RbSn2Br5 in I4/mcm, no. 140
functional: ML-r²SCAN+rVV10 shifted to the HSE06 gap
refractive index n in the crystallographic c direction at λ = 589 nm: 2.25

WOCl in Pmmn, no. 59
functional: ML-r²SCAN+U+rVV10 shifted to the HSE06 gap
refractive index n in the crystallographic c direction at λ = 589 nm: 2.26

Ba6SnGe3Bi2Se16 in Cmcm
functional: ML-r²SCAN+rVV10 shifted to the HSE06 gap
refractive index n in the crystallographic c direction at λ = 589 nm: 3.31

Li2HgO2 in P-3m1, no. 164
functional: ML-r²SCAN shifted to the HSE06 gap
refractive index n in the crystallographic c direction at λ = 589 nm: 2.27

ThNpBr6 in Immm, no. 71
functional: ML-r²SCAN+U shifted to the HSE06 gap
refractive index n in the crystallographic c direction at λ = 589 nm: 1.99

Ti2Cu3Si2P3O17 in Pc
functional: ML-r²SCAN+U shifted to the HSE06 gap
refractive index n in the crystallographic c direction at λ = 589 nm: 2.03

NpHTeSe in R3m, no. 160
functional: ML-r²SCAN shifted to the HSE06 gap with spin–orbit coupling
refractive index n in the crystallographic c direction at λ = 589 nm: 3.43

Sr2YInS5 in Cmc2_1, no. 36
functional: ML-r²SCAN+rVV10 shifted to the HSE06 gap
refractive index n in the crystallographic c direction at λ = 589 nm: 2.43

BS in Fmm2, no. 42
functional: ML-r²SCAN+rVV10 shifted to the HSE06 gap
refractive index n in the crystallographic c direction at λ = 589 nm: 2.27

ScBO3 in R-3c
functional: ML-r²SCAN shifted to the HSE06 gap
refractive index n in the crystallographic c direction at λ = 589 nm: 1.82

K4Cr3Si4O17 in C2/m
functional: ML-r²SCAN+U shifted to the HSE06 gap
refractive index n in the crystallographic c direction at λ = 589 nm: 1.88

Rb4TeAs2Pb4Se in C2/m, no. 12
functional: ML-r²SCAN+rVV10 shifted to the HSE06 gap
refractive index n in the crystallographic c direction at λ = 589 nm: 3.22

SrCaCd2F8 in I-4m2
functional: ML-r²SCAN shifted to the HSE06 gap with spin–orbit coupling
refractive index n in the crystallographic c direction at λ = 589 nm: 1.54

NpU4O10 in I4/m, no. 87
functional: ML-r²SCAN shifted to the HSE06 gap
refractive index n in the crystallographic c direction at λ = 589 nm: 2.58

Ca6BiAl(BO3)6 in R-3, no. 148
functional: ML-r²SCAN shifted to the HSE06 gap
refractive index n in the crystallographic c direction at λ = 589 nm: 1.82

CdCaMo2O5 in P4/mmm, no. 123
functional: ML-r²SCAN+U shifted to the HSE06 gap
refractive index n in the crystallographic c direction at λ = 589 nm: 2.69

Cr3FeSn2O8F4 in Pm, no. 6
functional: ML-r²SCAN shifted to the HSE06 gap
refractive index n in the crystallographic c direction at λ = 589 nm: 1.97

BaSrSbPSe3S3 in P2_1/c, no. 14
functional: ML-r²SCAN+rVV10 shifted to the HSE06 gap
refractive index n in the crystallographic c direction at λ = 589 nm: 2.70

LiInW2O8 in Pnma, no. 62
functional: ML-r²SCAN shifted to the HSE06 gap
refractive index n in the crystallographic c direction at λ = 589 nm: 2.17

Li3POS3 in Cmc2_1, no. 36
functional: ML-r²SCAN shifted to the HSE06 gap
refractive index n in the crystallographic c direction at λ = 589 nm: 2.00

Ra3In2Se5F2 in I4/mmm, no. 139
functional: ML-r²SCAN shifted to the HSE06 gap
refractive index n in the crystallographic c direction at λ = 589 nm: 2.49

LiYb2Br5 in C2/c, no. 15
functional: ML-r²SCAN shifted to the HSE06 gap with spin–orbit coupling
refractive index n in the crystallographic c direction at λ = 589 nm: 1.97

Li2YUO6 in R-3, no. 148
functional: ML-r²SCAN shifted to the HSE06 gap
refractive index n in the crystallographic c direction at λ = 589 nm: 2.04

C13H19NO4 in P2_1, no. 4
functional: ML-r²SCAN+rVV10 shifted to the HSE06 gap
refractive index n in the crystallographic c direction at λ = 589 nm: 1.66